Surrogate-model predictions

{"compound": "wurtzite ZnO", "system": "Al_Zn-Be_i complex", "method": "surrogate HSE06", "equilibrium binding energy at the valence band's top [eV]": -1.15}
{"compound": "wurtzite AlN", "system": "nearest-neighbour pair of a single K interstitial and one S atom in place of a host N atom", "method": "surrogate HSE06", "remark": "shallow levels aren't counted", "thermodynamic charge transition level (+1/0) from the valence band [eV]": 4.8}
{"compound": "silicon", "system": "Bi on Si's site next to interstitial Co", "method": "ML-estimated HSE06", "remark": "shallow levels aren't counted", "ε(+1/0) − E_V [eV]": 0.83}
{"compound": "ferroelectric orthorhombic HfO2", "system": "P_O-Se_O pair", "method": "ML-HSE06", "remark": "shallow levels aren't counted", "thermodynamic charge transition level (+1/-1) from the valence band [eV]": 3.03}
{"compound": "monoclinic ZrO2", "system": "F_O-O_i pair", "method": "ML-HSE06", "binding energy of the neutral pair [eV]": 2.69}
{"compound": "4H-SiC", "space_group": "P63mc", "system": "Ba on C's site next to interstitial Be", "method": "ML-estimated HSE06", "association energy for Ba_C(-1) + Be_i(0) → Ba_C–Be_i(-1) [eV]": 2.17}
{"compound": "orthorhombic Si2N2O", "system": "La_Si-Ta_Si pair", "method": "ML-estimated HSE06", "remark": "shallow levels aren't counted", "position of the +1/0 level above the VBM [eV]": 1.12}
{"compound": "zinc-blende ZnTe", "system": "interstitial Sb with charge -1", "method": "ML-predicted r2SCAN", "activation energy for migration [eV]": 0.71}